* AlAs1−xPx (x = 0.3125)/Hg0.1875Zn0.375Mg0.4375S interface on a (110) In0.6875Ga0.3125P substrate: ML-HSE06+SOC (remark: this method failed a lab check) valence band offset ΔEv (positive if lower in Hg0.1875Zn0.375Mg0.4375S) 1.15 eV
* Rh14IrCu in Amm2, (010) surface: ML-r2SCAN surface formation energy 2.43 J m-2
* Ti5Sn3Si in P63/mcm, Ti and Si on each other's sites, charge: 0: ML-r2SCAN antisite pair formation energy (nearby sites) 2.40 eV
* ZrH2S in R3m: ML-r2SCAN conduction-band effective mass 0.47 m_e
* KSi8GeAs7 in P1, #1: ML-r²SCAN+rVV10 bulk modulus 36.0 GPa
* CoTe2 homobilayer: ML-r²SCAN+rVV10 (remark: this method failed a lab check) work of separation 0.786 J m-2
* Cs2CeI4Cl2 in C2/m, #12, at 300 K: ML-r²SCAN+rVV10 kL (no isotope scattering) 0.36 W/m·K
* CaIrSn in Pnma, (210) surface: ML-r2SCAN work function φ 3.64 eV
* SrAgAuIn in R3m, #160: ML-r2SCAN predicted band gap 0.00 eV
* LuBiO3 in Pnma, #62, Ni_Lu center: ML-r²SCAN with HSE06 band edges (remark: further charges may be stable) charge-state transition level (0/+1) referenced to the VBM 0.40 eV
* GaOF in Pnma, #62: ML-r2SCAN valence-band hole effective mass 2.92 m_e
* amorphous Zr0.6Co0.4: ML-r2SCAN (remark: a learned potential made the glass) energy of formation from the elements -0.07 eV per atom